Neural-network predictions:

We ran ML-r²SCAN on TiZr on amorphous ZrO2 with 7 O/nm² between them (remark: a learned potential made the glass; this method failed a lab check) and found that its effective work function is 3.61 eV.
When a-Ge56Ga11S33 is calculated with ML-r2SCAN with HSE06's shift (remark: a learned potential made the glass; this method failed a lab check), the predicted Tauc gap is 0.69 eV.